Approximate values from a learned model (not simulated directly).

ML-HSE06+D3 run on CuRh3TeSe (R3m) finished: cell volume per atom = 16.5 Å³ per atom
ML-DFT-r2SCAN run on FrPtTl2 (Cmcm, no. 63) finished: cell volume per atom = 33.9 Å³ per atom
ML-DFT-HSE06 run on Sb3O6Br (R-3m, no. 166) finished: cell volume per atom = 17.1 Å³ per atom
ML-DFT-r2SCAN run on YSc2AlBPd5 (R-3m, no. 166) finished: cell volume per atom = 16.9 Å³ per atom
ML-DFT-r2SCAN run on Al4Zn15Bi (P4/mmm, no. 123) finished: cell volume per atom = 15.9 Å³ per atom
ML-r²SCAN+rVV10 run on ZnTeBi2 (I-42d, no. 122) finished: cell volume per atom = 35.4 Å³ per atom
ML-DFT-r2SCAN run on Al2Si7C7N2 (Cmc21, no. 36) finished: cell volume per atom = 10.3 Å³ per atom
ML-DFT-r2SCAN run on SmRuIn (P4/nmm) finished: cell volume per atom = 22.6 Å³ per atom
ML-DFT-r2SCAN run on Ge9O3N10 (I41/amd, no. 141) finished: cell volume per atom = 11.0 Å³ per atom
ML-DFT-HSE06 run on Rb2Zn2S3 (P21/c, no. 14) finished: cell volume per atom = 26.0 Å³ per atom
ML-DFT-r2SCAN run on ScNb2Ni9 (P4/mmm) finished: cell volume per atom = 12.2 Å³ per atom
ML-DFT-r2SCAN run on Tl2AgSbF6 (Fm-3m, no. 225) finished: cell volume per atom = 18.3 Å³ per atom